Estimates from a network trained on simulations for possibly hypothetical materials (not calculations)

1. LaY0.75Al0.25O3/PbZrO3 heterostructure grown on PbHf0.25Ti0.75O3(001): an ML model of a dielectric-dependent hybrid + spin-orbit coupling (remark: this method failed a lab check) barrier height for holes going from the first layer to the second layer -0.76 eV